At the ML-r2SCAN+rVV10 level, melt-quenched amorphous Hf–Al–Sr–Sc–O (14 at.% Hf, 12 at.% Al, 8.2 at.% Sr, 4.7 at.% Sc and 61.2 at.% O) (remark: a learned potential made the glass) shows a density of 5.92 g/cm³.
At the ML-r2SCAN+rVV10 level, amorphous Zn66Hf34 oxide (remark: a learned potential made the glass) shows a density of 7.23 g/cm³.
According to ML-r2SCAN+rVV10, amorphous Ti37Si37Sb26 oxide (remark: a learned potential made the glass) has a density of 3.63 g/cm³.
According to ML-r2SCAN, a-NiSiBP (atomic ratio Ni:Si:B:P = 65:9:11:15) (remark: a learned potential made the glass) has a density of 7.33 g/cm³.
According to ML-r2SCAN, a-FeTaNiGa (atomic ratio Fe:Ta:Ni:Ga = 62:14:14:10) (remark: a learned potential made the glass) has a density of 9.76 g/cm³.
At the ML-r2SCAN+rVV10 level, amorphous Al34Cu33N16Y17 oxide (remark: a learned potential made the glass) shows a density of 4.39 g/cm³.
According to ML-r2SCAN+rVV10, melt-quenched amorphous GeAsTeSe (atomic ratio Ge:As:Te:Se = 16:8:13:63) (remark: a learned potential made the glass) has a density of 4.44 g/cm³.
According to ML-r2SCAN+rVV10, melt-quenched amorphous SiTe (atomic ratio Si:Te = 56:44) (remark: a learned potential made the glass) has a density of 3.95 g/cm³.